Task: estimate the ML-r2SCAN+rVV10 result for Zr7Pm5Tl2Sn2N4 [P2/m, no. 10].
Answer: modulus of rigidity (G) 65 GPa